Estimates for ideal, clean interfaces

Q: What does ML-predicted r²SCAN+rVV10 give for the tetragonal Co2B(211)/cubic AuZn(100) interface?
A: The work of separation W_sep is 3.27 J/m^2.

Q: What does ML-predicted r²SCAN+rVV10 give for Pb(001) deposited on MoSi-terminated Mo3Si(001) (remark: this method has passed no lab check, and failed one on pairs that react)?
A: The work of separation W_sep is 1.74 J/m^2.

Q: What does ML-predicted r²SCAN+rVV10 give for the tetragonal Nb5Te4(110)/cubic LaZn(100) interface?
A: The work of separation W_sep is 1.59 J/m^2.

Q: What does ML-predicted r²SCAN+rVV10 give for the orthorhombic Nb5B6(010)/δ-Ni2Si(100) interface?
A: The work of separation W_sep is 5.1 J/m^2.

Task: estimate the ML-predicted r²SCAN+rVV10 result for the hexagonal Cr2AlC(0001)/hexagonal Nb2AlC(0001) interface.
Answer: work of separation W_sep 5.7 J/m^2

Task: estimate the ML-predicted r²SCAN+rVV10 result for R3m BaTiO3(11-20) on P-4m2 Ga2AsP(100) [zincblende (110)].
Answer: work of separation W_sep 1.28 J/m^2

Task: estimate the ML-predicted r²SCAN+rVV10 result for the tetragonal TiAl(001)/hexagonal SrPd5(10-10) interface.
Answer: work of separation W_sep 4.85 J/m^2

Task: estimate the ML-predicted r²SCAN+rVV10 result for Cmcm CaPtO3(110) on P42/nmc ZrO2(001).
Answer: work of separation W_sep 1.91 J/m^2